Estimates from a network trained on simulations for materials that may not exist (not calculations):

* amorphous Y68Si32 oxynitride with 44% N: ML-r2SCAN+rVV10 (remark: a learned potential made the glass) average distance between bonded atoms 2.19 angstrom
* amorphous Si16.6Al12.7Y7.7B1.5O52.2N9.2: ML-r2SCAN+rVV10 (remark: a learned potential made the glass) average distance between bonded atoms 1.89 angstrom
* amorphous Zn60Sb29Ga11 oxide: ML-r2SCAN+rVV10 (remark: a learned potential made the glass) average distance between bonded atoms 1.99 angstrom
* amorphous Se-Sb-S-Ge (23 at.% Sb, 17 at.% S and 16 at.% Ge, balance Se): ML-r2SCAN+rVV10 (remark: a learned potential made the glass) average distance between bonded atoms 2.49 angstrom
* amorphous Fe-Ni-B-Co (29 at.% Ni, 16 at.% B and 7 at.% Co, balance Fe): ML-r2SCAN (remark: a learned potential made the glass) average distance between bonded atoms 2.46 angstrom
* amorphous Zr-Ge-B-Y-O (cation ratio Zr:Ge:B:Y = 68:16:14:2): ML-r2SCAN+rVV10 (remark: a learned potential made the glass) average distance between bonded atoms 2.04 angstrom
* amorphous Si18.5Y10.7Ta7.8O44.1N18.9: ML-r2SCAN+rVV10 (remark: a learned potential made the glass) average distance between bonded atoms 2.01 angstrom
* amorphous Zr22.7Al17.1O38.5N21.7: ML-r2SCAN+rVV10 (remark: a learned potential made the glass) average distance between bonded atoms 2.04 angstrom